Estimates for ideal, clean interfaces

We ran estimated r2SCAN+rVV10 on La2TiO5(001) covered by XeF4(10-2) and found that its work of separation is 1.46 J/m².

When Pt3Ge(211) covered by ScSb(100) is calculated with estimated r2SCAN+rVV10, the work of separation is 2.17 J/m².

We ran estimated r2SCAN+rVV10 on t-ZrO2(001) covered by V3Sb(110) (remark: this method failed a lab check: work of separation) and found that its work of separation is 2.71 J/m².

We ran estimated r2SCAN+rVV10 on BaPbO3(110) covered by Nb4AlC3(0001) (remark: this method failed a lab check: work of separation) and found that its work of separation is 4.21 J/m².

We ran estimated r2SCAN+rVV10 on Fm-3m Ca(100) on Pnma IrSi(011) and found that its work of separation is 2.55 J/m².

When Pnma TiB(101) on I4/mmm TaNi2(112) is calculated with estimated r2SCAN+rVV10, the work of separation is 5.05 J/m².

We ran estimated r2SCAN+rVV10 on Pnma YScO3(001) on Pnnm InS(100) and found that its work of separation is 1.12 J/m².

When Nb2O5(100) covered by Ni3Si(110) is calculated with estimated r2SCAN+rVV10 (remark: this method failed a lab check: work of separation), the work of separation is 1.89 J/m².